Estimates, from a fitted model

Table. ML-estimated band-gap energy [electronvolts].
Sn0.2Ge0.8H4 | 6.32
Ag3TmPdTe3Se2 | 0.30
Al0.25Ga0.75Sb | 0.97
NdGaOSe2 (Pca21, No. 29) | 2.15
Er0.2In0.8SnAsSe | 0.70
KSc(TeO3)2 | 4.06
CsPbI1.1Cl1.9 | 2.38
Gd1.15Sc2.85S6 | 1.79
ZnAgAsS3 | 2.12
CsNbW2O9 | 3.34
K1.5Rb0.5GeAs2 | 1.30
Sr6ZrO8 | 5.02
MnKS4 | 2.02
LaEuMo2O9 | 3.16
CuEuS3Tm (Pnma, No. 62) | 1.90
Ba0.97Sr0.03Ag2SnSe3S | 1.51
Cu4Bi5Br3O10 | 1.56
CuBi(TaS3)2 | 0.70
Ca2SrP1.4As0.6O8 (R-3m, No. 166) | 6.03
KGdO2 | 5.28
KAgHgS2 | 2.05
Nd6Mg2Mo3O17 | 1.12
NaAs | 1.11
TlSiSbO5 | 3.54
Cu0.55Ga0.2Ge0.8S2 | 2.02
Na2Ni2.1Pd0.9S4 | 0.88
CsNdZnSe3 | 2.52
ordered AgAl0.5In0.5Te2 | 1.53
MnCu2O3 | 1.08
Cu2B2PbO6 | 2.23
YbSmO3 | 4.20
B0.05Ga0.95N | 3.40